# Output of a DFT surrogate for real and hypothetical materials

Crystal, Space group, System, Functional, Remark, Result
NaNi3H2P3O12, C2/c, -, ML-HSE06, -, predicted Eg 5.4 eV
SnCd5Na6Sb4, I-4, -, ML-r²SCAN+rVV10, -, total (electronic + ionic) dielectric constant 24
Ba2BiO4, I41md, -, ML-r²SCAN+U, -, elastic shear modulus 44 GPa
Co(0001) on LaGaO3(010) (orthorhombic perovskite structure), -, -, ML-r²SCAN+rVV10 with HSE06 band edges, -, electron barrier height 2.7 eV
Co2GeCO6F2, P-1, -, ML-r²SCAN+U and HSE06, -, high-frequency dielectric constant 3.4
W5Si3 on AlGaSb2(001), -, -, ML-r²SCAN, -, γ_int 1.5 J m-2
Au3ZrRb2K3Br14, P1, "(100) facet, from the bulk band edges", ML-HSE06, -, IP 6.5 eV
Sc2Pt on In2AsP(001), -, -, ML-r²SCAN with HSE06 band edges, this method failed a lab check, electron barrier height -0.2 eV